# Values estimated by a neural network for known or invented materials (not first-principles results)

According to ML-r2SCAN+rVV10, the interface between tantalum(110) and zirconium carbide (110) (rock salt type) (remark: this method failed a lab check) has a W_sep of 4.9 J m-2. At the ML-r2SCAN+rVV10 level, the interface between palladium(111) and lithium gallate (010) (β-NaFeO2 type) (remark: this method failed a lab check) shows a W_sep of 1.4 J m-2. According to ML-r2SCAN+rVV10, the interface between cadmium(0001) and yttrium phosphate (100) (zircon type) (remark: this method failed a lab check) has a W_sep of 0.5 J m-2. According to ML-r2SCAN+rVV10, the interface between Cu3Au(111) and yttrium orthosilicate (001) (X2 oxyorthosilicate type) (remark: this method failed a lab check) has a W_sep of 0.9 J m-2. At the ML-r2SCAN+rVV10 level, the interface between rhodium(001) and tellurium dioxide (100) (paratellurite type) (remark: this method failed a lab check) shows a W_sep of 1.4 J m-2. At the ML-r2SCAN+rVV10 level, the interface between lead(111) and beryllium oxide (11−20) (wurtzite type) (remark: this method failed a lab check) shows a W_sep of 0.3 J m-2. According to ML-r2SCAN+rVV10, W(110) on ZnAl2O4(001) (spinel structure) (remark: this method failed a lab check) has a W_sep of 1.2 J m-2. At the ML-r2SCAN+rVV10 level, the interface between nickel(001) and scandium phosphate (100) (zircon type) (remark: this method failed a lab check) shows a W_sep of 1.0 J m-2.